Rough figures, taken from calculations and perturbed at random

compound; symmetry; system; theory; remark; result
HfO2; Pca21; Ti on Hf's site next to Zr on Hf's site; approximate HSE06 hybrid DFT; -; complex binding energy (energy released on pairing) for Ti_Hf′ + Zr_Hf× → (Ti_Hf–Zr_Hf)′ -0.14 eV
bixbyite diindium trioxide; Ia3̄, #206; zinc–zirconium defect pair (Zn_In–Zr_In); approximate HSE06 hybrid DFT; -; complex binding energy (energy released on pairing) for neutral defects 2.25 eV
germanium-I; -; tin–hydrogen defect pair (Sn_Ge–Hᵢ); approximate HSE06 hybrid DFT; -; complex binding energy (energy released on pairing) for neutral defects -0.19 eV
w-aluminium nitride; -; calcium–zinc defect pair (Ca_Al–Zn_Al); approximate HSE06 hybrid DFT; -; complex binding energy (energy released on pairing) for Ca_Al′ + Zn_Al′ → (Ca_Al–Zn_Al)′′ -0.57 eV
4H-carborundum; -; boron–fluorine defect pair (B_Si–Fᵢ); approximate HSE06 hybrid DFT; B_Si–F_i can rearrange into a lower defect; complex binding energy (energy released on pairing) for E_F at the CBM -0.18 eV
molybdenite (moly disulfide); P6₃/mmc, #194; carbon–tungsten defect pair (C_S–W_Mo); approximate HSE06 hybrid DFT; -; complex binding energy (energy released on pairing) for E_F at the CBM 0.01 eV
ordered Hf₀.₅Zr₀.₅O₂; Pc, #7; gallium–magnesium defect pair (Ga_Hf–Mg_Hf), chemically ordered alloy; approximate HSE06 hybrid DFT; "some electrons of Ga_Hf–Mg_Hf(-5) may be the host's own; Ga_Hf–Mg_Hf(-5) may not be converged; the host may rearrange around Ga_Hf–Mg_Hf(-5); some electrons of Ga_Hf(-3) may be the host's own; the host may rearrange around Ga_Hf(-3)"; complex binding energy (energy released on pairing) for Ga_Hf′′′ + Mg_Hf′′ → (Ga_Hf–Mg_Hf)′′′′′ -0.58 eV
β-Ga2O3; C2/m; Mg on Ga's site next to a vacancy of Ga; approximate HSE06 hybrid DFT; "Mg_Ga–v_Ga(-1) has rearranged away from the named sites; Mg_Ga–v_Ga can rearrange into a lower defect; v_Ga can rearrange into a lower defect"; complex binding energy (energy released on pairing) for Mg_Ga′ + v_Ga× → (Mg_Ga–v_Ga)′ -0.02 eV
rock salt magnesium monoxide; -; lithium–vacancy defect pair (Li_Mg–v_Mg); approximate HSE06 hybrid DFT; -; complex binding energy (energy released on pairing) for Li_Mg′ + v_Mg′ → (Li_Mg–v_Mg)′′ -0.03 eV
monoclinic zirconium(IV) oxide; P2₁/c, #14; hafnium–titanium defect pair (Hf_Zr–Ti_Zr); approximate HSE06 hybrid DFT; -; complex binding energy (energy released on pairing) for Hf_Zr× + Ti_Zr′ → (Hf_Zr–Ti_Zr)′ 0.01 eV
α-Al2O3; R-3c; Mg on Al's site next to Ti on Al's site; approximate HSE06 hybrid DFT; -; complex binding energy (energy released on pairing) for neutral defects 3.11 eV
diamond cubic elemental silicon; Fd3̄m, #227; bismuth–nitrogen defect pair (Bi_Si–N_Si); approximate HSE06 hybrid DFT; -; complex binding energy (energy released on pairing) for Bi_Si• + N_Si′ → (Bi_Si–N_Si)× 1.72 eV
alpha-quartz SiO2; P3221; Ge on Si's site next to Hf on Si's site; approximate HSE06 hybrid DFT; -; complex binding energy (energy released on pairing) for E_F at the VBM 0.04 eV